BeAg2GeS4 in I-4 (temperature: 300) was studied in ML-r²SCAN, where its average LTC at 300 K excluding isotope scattering, from r2SCAN Boltzmann transport calculations equals 1.0 W/(m·K).
Within ML-HSE06 + spin-orbit coupling, the In0.1875Ga0.8125As0.1875P0.8125/In0.5Al0.5As0.75P0.25 heterojunction grown on GaAs(001) (remark: this method failed a lab check) is found to have a CBO (In0.5Al0.5As0.75P0.25 relative to In0.1875Ga0.8125As0.1875P0.8125) of 0.0 eV.
Within ML-r²SCAN, a neutral Cu vacancy in Cu3NaS2 in P-3m1 (copper chemical potential at its upper limit) is found to have a formation energy E_f of 0.6 eV.
CsScW2O8 in P-3m1 was studied in ML-r2SCAN+rVV10, where its ΔHf equals -2.7 eV/atom.
The (001) surface of GeRuSiO6 in P21 was studied in ML-r2SCAN+U, where its E_vac − E_VBM equals 7.0 eV.
ZrO2 covered by Al3Mn was studied in ML-r²SCAN (remark: a learned potential made the glass), where its work of separation W_sep without relaxation equals 1.8 J m-2.
Within ML-r²SCAN, the (010) surface of LiZnAlTeO6 in Cc is found to have an E_vac − E_VBM of 7.0 eV.
Ga4Mg2O2S5Cl2 in P-3m1 was studied in ML-r2SCAN+rVV10, where its predicted band gap Eg equals 1.9 eV.
Within ML-r2SCAN with HSE06 band edges, a Sn atom occupying a Bi lattice site in BiAg5O4 in P21/c (remark: further charges may be stable) is found to have an ε(0/-1) − Ev of 1.3 eV.
Within ML-r2SCAN+rVV10, ML MoSSe (Se side down) contacted by Ga(010) is found to have an ideal work of separation (unrelaxed) of 0.4 J m-2.
The (1 3 0) surface of Ti2DyNaO6 in Imm2 was studied in ML-r2SCAN+U, where its surface energy per unit area equals 1.2 J m-2.
The (20-21) surface of CePdIn in P-62m was studied in ML-r²SCAN, where its surface energy per unit area equals 1.1 J m-2.
Within ML-r²SCAN, YZn3Al in I4mm is found to have a plasma energy of 6.0 eV.
Within ML-r²SCAN, ZnGa3Si3Ag2Sn in P-1 is found to have a rigidity modulus of 28 GPa.
The (10-13) surface of UPt2Al in P63/mmc was studied in ML-r²SCAN, where its H adsorption energy (r2SCAN) equals -0.6 eV.
Within an ML model of the study of a defect (r2SCAN+rVV10, against HSE06's band edges), S on Br's site in AlTaBr6Cl2 in C2 (remark: further charges may be stable) is found to have an E_form (mid-gap Fermi level, growth conditions favoring the defect) of 1.3 eV.